Predictions of a model fitted to DFT for materials that may not exist

Mg2PdPt (Cmmm) was studied in ML-r2SCAN, where its heat of formation equals -0.80 eV per atom. Fe3Sr2Si3O12F (P6_3/m) was studied in ML-r2SCAN, where its high-frequency dielectric constant equals 3.73. Within ML-r2SCAN, the Zr-Li-Zn compound Zr2LiZn2 (P4/mbm) is found to have a B_0 of 88 GPa. CuGa2/Si(110), with Ba segregated at the interface was studied in ML-r2SCAN with HSE06 band edges (remark: this method failed a lab check), where its electron barrier height equals 0.58 eV. SnZn2Se2S2 (P2_1/m) was studied in ML-HSE06, where its high-frequency dielectric constant equals 6.08. Within ML-r2SCAN+rVV10, a film of SrTiO3(110) [Pm-3m] on KCl(100) [Fm-3m] (remark: this method failed a lab check) is found to have an ideal work of separation of 0.39 J/m². a-AsTeS (atomic ratio As:Te:S = 51:24:25) was studied in ML-r2SCAN+rVV10 (remark: a learned potential made the glass), where its Young's modulus E equals 18.5 GPa. Within an ML model of the study of a defect (r2SCAN, against HSE06's band edges), a H interstitial defect in aluminum tin sulfide Al4SnS7 (Pc) (remark: further charges may be stable) is found to have a ΔH_f of the defect at E_F = E_VBM + E_g/2 in its most favorable growth limit of 1.41 eV. A Si-on-Al substitution in gold aluminum telluride AuAlTe2 (Ibam) was studied in ML-HSE06 (remark: further charges may be stable), where its charge-state transition level (+/0) referenced to the VBM equals 1.30 eV. Within an ML model of a dielectric-dependent hybrid + SOC, the interface of Na0.5K0.5TaO3 with SrSn0.75Zr0.25O3 on SrTiO3(001) (remark: this method failed a lab check) is found to have a VBO (first layer relative to the second layer) of 0.38 eV. Within ML-HSE06, MnLaSiO5 (Pnn2) is found to have an estimated band gap of 3.21 eV. Se in Ru at 600 K was studied in ML-r2SCAN, where its ΔG_seg at grain boundaries equals -1.23 eV. a-Sn–Ge–Si–Ga–O (17.4 at.% Sn, 9 at.% Ge, 6 at.% Si, 1 at.% Ga and 66.5 at.% O) was studied in ML-r2SCAN (remark: a learned potential made the glass), where its low-frequency dielectric constant equals 10.3. Within ML-optB86b-vdW, the sodium bismuth indium sulfide Na3Bi2InS6 (C2/m) is found to have a heat of formation of -0.85 eV per atom. ZnSn4As5 (Immm) was studied in ML-HSE06, where its estimated band gap equals 0.00 eV. Within ML-r2SCAN, the Y-Zr-Fe-Co compound YZrFe2Co (R3m) is found to have an elastic shear modulus of 47.0 GPa. Within ML-PBEsol + SOC, the Sr-Ir-Sn compound SrIrSn3 (I4mm) is found to have an electron-phonon resistivity at 300 K of 30.5 μΩ cm. Fe on Li's site in LiSi2N3 (Cmc21) was studied in ML-DD-RSH-CAM (remark: further charges may be stable), where its charge-state transition level (0/-) referenced to the VBM equals 6.50 eV. the bismuth molybdenum oxide Bi10Mo3O24 (C2) was studied in ML-r2SCAN, where its high-frequency dielectric constant equals 5.05. the Nb-Co-Ni-Zn compound NbCoNiZn (I-4m2) was studied in ML-r2SCAN, where its B_0 equals 192 GPa. Se15Ta16O48 (P2/m) was studied in ML-r2SCAN, where its heat of formation equals -2.24 eV per atom. Within ML-r2SCAN+rVV10, Re4PS8Br2 (P-1) is found to have a hole effective mass of 3.5 m₀. Within ML-r2SCAN, a (103)-oriented surface of Os-Ga compound Os2Ga3 (I4/mmm) is found to have a work function Φ of 4.67 eV. Within ML-r2SCAN+rVV10 with HSE06 band edges, Pm-3m SrTl(110) on P-4m2 Si3Ge(210) [diamond structure (310)] (remark: this method failed a lab check) is found to have an electron barrier height of 0.47 eV. A Ga-on-S substitution in sodalite-type Mg4P6N12S was studied in ML-HSE06 (remark: further charges may be stable), where its charge-state transition level (+/0) referenced to the VBM equals 2.80 eV. The (11-20) surface of GaGeCN (R3m) was studied in ML-r2SCAN, where its valence band maximum below the vacuum level equals 5.42 eV. The (01-14) surface of MnZn8Cu6RhAu (P3m1) was studied in ML-r2SCAN, where its surface energy γ equals 1.24 J/m². Within ML-r2SCAN, a SnGa24Ge5O48(11-1) slab (P2/m) is found to have a valence band maximum below the vacuum level of 7.86 eV. Within ML-r2SCAN+rVV10, amorphous Si59Mg41 oxynitride with 29% N (remark: a learned potential made the glass) is found to have a Young's modulus E of 129 GPa. Within ML-r2SCAN+rVV10, Cr(110) on Ti-ended PbTiO3(100) (tetragonal perovskite structure) (remark: this method failed a lab check) is found to have an ideal work of separation of 2.07 J/m². a MoZnTeO6(001) slab (P2_12_12) was studied in ML-r2SCAN+rVV10, where its valence band maximum below the vacuum level equals 8.19 eV. Within ML-r2SCAN+rVV10, a film of Cu(100) [Fm-3m] on CuS2(110) [Pa-3] (remark: this method failed a lab check) is found to have an ideal work of separation of 2.03 J/m².